Estimates, from a fitted model

# ML-estimated thermal conductivity k [W/(m K)]; ML-estimated bulk modulus [gigapascals]
MnRh$_5$S$_8$, 4.91, 122
LiNiSb$_2$ (P4/nmm), 23.3, 67
Al5AgS8 (Fd-3m), 2.60, 89
Rb$_2$ScNiF$_7$, 2.12, 58
Rb3Ag5Sb2Te7, 0.291, 19.9
CuZn$_2$, 137, 98
Tm$_2$Se$_5$O$_{13}$, 1.48, 37.6
Eu2GeO4 (P21/c), 2.93, 85
NaY(WS$_4$)$_2$, 1.61, 37.4
ordered K$_{1.5}$Na$_{0.5}$BeF$_4$, 1.95, 34.4
Ba2SbTePt11, 8.5, 149
Tl$_3$SbSe$_3$, 0.318, 19.2
CeNiAs$_3$, 2.07, 98
ErFe4P12, 7.7, 154
HfZnP$_2$ (I$\bar{4}$2d), 6.9, 89
Fe$_{0.85}$Ni$_{0.15}$Si, 5.7, 192
K$_2$Ca(TeO$_3$)$_2$, 1.47, 33.4
Li$_3$In$_3$Ni$_2$Se$_8$, 1.44, 37.4
TaNiTe$_2$, 2.69, 45.3
AuI3, 0.71, 13.0
EuCu$_{1.75}$P$_{1.8}$As$_{0.2}$, 7.4, 76
Ni$_{0.2}$Sr$_{0.8}$F$_2$, 2.40, 76
HfSiNi, 7.5, 182
Fe$_{1.83}$Ni$_{0.17}$P$_2$S$_6$ (C2/m), 4.36, 32.4
ZnSnP$_{0.53}$As$_{1.47}$, 2.87, 64
CoPt$_2$, 58, 241
Ni$_2$V$_9$Se$_6$, 3.82, 105
BaOsBr$_6$, 0.65, 16.4
F5S8, 1.72, 9.7
CeMn4P12, 10.6, 130
ZnC2O2, 3.43, 61
Rb$_2$Ag$_3$I$_5$, 0.212, 14.0